Machine-learning estimates for materials that may not exist (not first-principles results)

Crystal  Method  Unrelaxed work of separation W_sep [J/m²]
monolayer ZrSe3/In (101) interface  ML-r²SCAN+rVV10  0.85